# Values estimated by a neural network for known or invented materials (not first-principles results)

compound & space group & system & method & remark & result \\
\hline
CuZn(110) in contact with NaF(001) & - & - & ML-r²SCAN+rVV10 & this method failed a lab check & work of separation 0.32 J m⁻² \\
MgLa$_{2}$Fe$_{2}$O$_{7}$ (magnesium lanthanum iron oxide) & I4/mmm & - & ML-r²SCAN+U and HSE06 & - & electronic part of the relative permittivity (ε$_{el}$) 4.84 \\
P63/mmc Re(10-10) on Fm-3m RbF(100) & - & - & ML-r²SCAN+rVV10 with HSE06 band edges & this method failed a lab check & Schottky barrier Φ$_{n}$ 1.79 eV \\
a-Si$_{0.82}$Al$_{0.13}$Y$_{0.05}$O$_{1.34}$N$_{0.38}$ & - & - & ML-r²SCAN+rVV10 & a learned potential made the glass & ΔE$_{f}$ -2.55 eV atom⁻¹ \\
Sb & R$\bar{3}$m & dilute-limit Sc incorporation & ML-r²SCAN+rVV10 & - & solution enthalpy referenced to the pure solute element -0.68 eV \\
TaMgO$_{3}$F & P$\bar{1}$ & antisite Ta on the Mg sublattice (Ta$_\text{Mg}$) & ML-HSE06 hybrid DFT & further charges may be stable & E(0/−) - E$_{VBM}$ 5.41 eV \\
C$_{14}$H$_{8}$N$_{2}$O$_{4}$ & Pc & In atom occupying a N lattice site (In$_\text{N}$), growth conditions most conducive to defect formation & ML-r²SCAN with HSE06 band edges & further charges may be stable & E$_{form}$ (E$_{F}$ at midgap) 3.26 eV \\
SnNd2TiO6 & P21/c & - & ML-HSE06 hybrid DFT & 4f levels left out & estimated bandgap 2.45 eV \\
La$_{0.5}$Y$_{0.5}$ScO$_{3}$/LaAl$_{0.5}$Sc$_{0.5}$O$_{3}$ interface grown on Sr$_{0.5}$Pb$_{0.5}$Hf$_{0.5}$Ti$_{0.5}$O$_{3}$(001) & - & - & an ML model of a dielectric-dependent hybrid+SOC & this method failed a lab check & conduction band discontinuity ΔE$_{c}$ (positive if higher in LaAl$_{0.5}$Sc$_{0.5}$O$_{3}$) -0.03 eV \\
AgCuPtO$_{4}$ (silver copper platinum oxide) & Imma & - & ML-r²SCAN+U & - & E$_{f}$ -0.58 eV atom⁻¹ \\
Zr$_{3}$Ru electrode on a-Al$_{2}$O$_{3}$, with 2 O/nm² at the interface & - & - & ML-r2SCAN meta-GGA & a learned potential made the glass; this method failed a lab check & effective workfunction Φ$_{eff}$ 3.67 eV \\
a-Si$_{20}$Sb$_{21}$Te$_{50}$S$_{9}$ (at.%) & - & - & an ML model of a learned potential & - & dens. 4.62 g cm⁻³ \\
PbMgLu4S8 & F-43m & - & ML-HSE06 hybrid DFT & - & estimated bandgap 2.49 eV \\
Np2Sc3AsBr4O9 & P2_1, monoclinic & - & ML-r²SCAN+rVV10 & - & m$_{e}$* 21.1 m₀ \\
BaCu$_{2}$O$_{4}$ (barium copper oxide) & I4$_{1}$/a & pair of Cu_Ba and Ba_Cu antisite defects, charge: 0 & ML-r2SCAN meta-GGA & - & energy required to interchange two atoms on nearby lattice sites 5.05 eV \\
SrSi$_{7}$N$_{10}$ & Pc & Al atom occupying a Si lattice site (Al$_\text{Si}$), growth conditions most conducive to defect formation & ML-r²SCAN with HSE06 band edges & further charges may be stable & E$_{form}$ (E$_{F}$ at midgap) 0.46 eV \\
Ca$_{2}$SiO$_{4}$ & Pnma & As atom occupying a Si lattice site (As$_\text{Si}$), growth conditions most conducive to defect formation & ML-r²SCAN with HSE06 band edges & further charges may be stable & E$_{form}$ (E$_{F}$ at midgap) 0.32 eV \\
intermetallic Sr$_{2}$Ca$_{17}$ & R$\bar{3}$m & - & ML-r2SCAN meta-GGA & - & ħω_p 2.64 eV \\
a-Ge$_{7}$As$_{8}$Te$_{85}$ (at.%) & - & - & ML-r²SCAN+D3 & a learned potential made the glass & estimated gap without tail states 0.89 eV \\
Sc2Zr3O9 & C2/m & - & ML-r²SCAN+rVV10 & - & E$_{f}$ -3.71 eV atom⁻¹ \\
MgO(100) covered by Sb$_{2}$AsS$_{2}$(20$\bar{1}$) & - & - & ML-r²SCAN+rVV10 & this method failed a lab check & work of separation 0.38 J m⁻² \\
Al$_{7}$Ga$_{8}$Ag$_{16}$LaSe$_{32}$ & P$\bar{4}$ & - & ML-r2SCAN meta-GGA & - & estimated bandgap 1.31 eV \\
film of Pt(111) on NaRhO$_{2}$(0001) & - & - & ML-r²SCAN+rVV10 with HSE06 band edges & this method failed a lab check & Schottky barrier Φ$_{n}$ 2.10 eV \\
Ti2Pd3 on ZnS(001) & - & - & ML-r²SCAN with HSE06 band edges & this method failed a lab check & Schottky barrier Φ$_{n}$ 1.11 eV \\
film of HfTe$_{2}$(0001) on RbNdO$_{2}$(10$\bar{1}$4) & - & - & ML-r²SCAN+rVV10 with HSE06 band edges & this method failed a lab check; 4f levels left out & Schottky barrier Φ$_{n}$ 3.87 eV \\
ZrMnGeO$_{6}$ & P4$_{2}$nm & T = 300 K & ML-r²SCAN+U & - & κ$_{lat}$ without phonon-isotope scattering 11.5 W/m-K \\
MgB7 & Imma & Pd on B's site & an ML model of the study of a defect (r²SCAN, against HSE06's band edges) & further charges may be stable & defect formation energy at mid-gap under the most favorable growth conditions 4.14 eV \\
Sn6SeN2 & Pnnm & neutral N vacancy, N-rich & ML-r2SCAN meta-GGA & - & defect formation enthalpy ΔH$_{f}$ 1.14 eV \\
trigonal La$_{2}$O$_{3}$(01$\bar{1}$1) deposited on InGaSb$_{2}$(100) [zincblende (110)] & - & - & ML-r²SCAN+rVV10 with HSE06 band edges & - & valence band discontinuity ΔE$_{v}$ (positive if higher in La$_{2}$O$_{3}$) -2.95 eV \\
YNHCl & R$\bar{3}$m & (01$\bar{1}$8) facet, from the bulk band edges & ML-HSE06 hybrid DFT & - & ionization potential (IP) 6.27 eV \\
FeCo$_{6}$Si (iron cobalt silicide) & Fm$\bar{3}$m & pair of Fe_Si and Si_Fe antisite defects, charge: 0 & ML-r2SCAN meta-GGA & - & energy required to interchange two atoms on nearby lattice sites -0.18 eV \\
a-Si$_{58}$H$_{42}$ (2.182 g/cc) & - & - & ML-r²SCAN+rVV10 & a learned potential made the glass & ΔE$_{f}$ 0.23 eV atom⁻¹ \\